Read every value below as a machine-learned estimate of what the stated method would give, not as a calculation or measurement. Some random noise has been added.

The interfacial work of separation obtained with ML-predicted r2SCAN+rVV10 for a layer of W(110) on a substrate of Hf-ended orthorhombic perovskite-type SrHfO3(101) with a sheet density of 1.5e14 Mn atoms per cm² sandwiched between them (remark: this method failed a lab check: a work of adhesion's change between two substrates) is about 2.21 J/m².
The value we adopt for the ML-predicted r2SCAN+rVV10 work of separation after relaxation of rock salt-type VC(001) coated with Bi(0001), with S at 7.8 atoms per nm² at the boundary (remark: this method has passed no lab check, and failed one on pairs that react) is 0.6 J/m2.
When Pb(111) on rock salt-type NaCl(001) with a sheet density of 6.5e14 Mg atoms per cm² where the two meet (remark: this method failed a lab check: a work of adhesion's change between two substrates) is treated with ML-predicted r2SCAN+rVV10, the work of separation (relaxed, with the impurity staying on whichever surface gives the lower energy) is about 0.3 J/m2.
For NiAl(110) in contact with TiB(101) (FeB structure) across an interface containing C at a dose of 8.6e14 cm^-2 (remark: this method has passed no lab check, and failed one on pairs that react), the interfacial work of separation at the ML-predicted r2SCAN+rVV10 level of theory is 2.7 J/m2.
In the case of the Mo(110)/A-type sesquioxide-type La2O3(0001) junction incorporating N at a coverage of 1/4 ML (remark: this method failed a lab check: a work of adhesion's change between two substrates), the work of separation after relaxation from ML-predicted r2SCAN+rVV10 is 1.69 J/m2.
Note on the Tl(0001)/TiC(001) (rock salt structure) boundary decorated with O at 1.07 monolayer coverage (remark: this method has passed no lab check, and failed one on pairs that react): work of separation with ML-predicted r2SCAN+rVV10 is 0.9 J/m2.
The value we adopt for the ML-predicted r2SCAN+rVV10 work of separation (relaxed separated slabs minus the joined interface, per unit area, with the impurity on its preferred side) of the Al3Sc(111)/rock salt-type ZrC(001) boundary decorated with 6.0 Cl atoms per square nanometre (remark: this method has passed no lab check, and failed one on pairs that react) is about 0.75 J/m².
As for VB(111) (CrB structure) covered first with Al at an areal density of 11.4 nm^-2 and then with Pd(111) (remark: this method has passed no lab check, and failed one on pairs that react), the work of separation after relaxation with ML-predicted r2SCAN+rVV10 comes out at 2.9 J/m².
Question: For an interface holding H impurities at 8.4e14 cm⁻² between Nb(110) and corundum-type Al2O3(11-20) (remark: not checked against measurements), what is the relaxed separation work (lower of the values for leaving the impurity on the film or on the substrate) in ML-predicted r2SCAN? Answer: 1.5 J/m2.
For a system consisting of an interface holding O at a dose of 1.1e15 cm^-2 between Ni(001) and baddeleyite-type HfO2(001) (remark: not checked against measurements), the ML-predicted r2SCAN work of separation (relaxed, with the impurity staying on whichever surface gives the lower energy) is 0.2 J/m².
Our ML-predicted r2SCAN estimate of the relaxed separation energy per unit area for Cu(001) deposited over 4.1e14 atoms/cm² of H on ζ-Fe2N-type Mo2C(111) (remark: not checked against measurements) is 2.1 J/m2.
If ML-predicted r2SCAN+rVV10 is used for Pt(111) on B-ended ReB2(0001) (rhenium diboride structure) with 0.86 ML of Cl between them (remark: this method has passed no lab check, and failed one on pairs that react), the resulting relaxed separation work (lower of the values for leaving the impurity on the film or on the substrate) is 1.73 J/m2.
